a-Mg0.87Hf0.13O0.714N0.278
functional: ML-r2SCAN with HSE06's shift
remark: a learned potential made the glass; this method failed a lab check
refractive index at 633 nm: 1.933

amorphous 62.6Y2O3·29.3MgO·8.1SiO2
functional: ML-r2SCAN with HSE06's shift
remark: a learned potential made the glass; this method failed a lab check
refractive index at 633 nm: 1.937

amorphous 68.6Li2O·21.9Bi2O3·9.5SiO2
functional: ML-r2SCAN with HSE06's shift
remark: a learned potential made the glass; this method failed a lab check
refractive index at 633 nm: 1.987

amorphous Ta51Y49 oxide
functional: ML-r2SCAN with HSE06's shift
remark: a learned potential made the glass; this method failed a lab check
refractive index at 633 nm: 2.058

amorphous 86.4HfO2·13.6Y2O3
functional: ML-r2SCAN with HSE06's shift
remark: a learned potential made the glass; this method failed a lab check
refractive index at 633 nm: 2.066

amorphous 29Al2O3·37.4SiO2·33.5SrO
functional: ML-r2SCAN with HSE06's shift
remark: a learned potential made the glass; this method failed a lab check
refractive index at 633 nm: 1.613

a-Si0.78Sr0.18Al0.04O1.332N0.312
functional: ML-r2SCAN with HSE06's shift
remark: a learned potential made the glass; this method failed a lab check
refractive index at 633 nm: 1.631

amorphous 80MgO·20ZnO
functional: ML-r2SCAN with HSE06's shift
remark: a learned potential made the glass; this method failed a lab check
refractive index at 633 nm: 1.772

a-Al0.75Ba0.25O0.59N0.523
functional: ML-r2SCAN with HSE06's shift
remark: a learned potential made the glass; this method failed a lab check
refractive index at 633 nm: 1.934

a-Si0.53La0.47O0.81N0.637
functional: ML-r2SCAN with HSE06's shift
remark: a learned potential made the glass; this method failed a lab check
refractive index at 633 nm: 2.052

amorphous Hf48Sn35Sb9Si8 oxide
functional: ML-r2SCAN with HSE06's shift
remark: a learned potential made the glass; this method failed a lab check
refractive index at 633 nm: 2.013

amorphous 65.1SiO2·12.2B2O3·18.6WO3·4.1Al2O3
functional: ML-r2SCAN with HSE06's shift
remark: a learned potential made the glass; this method failed a lab check
refractive index at 633 nm: 1.568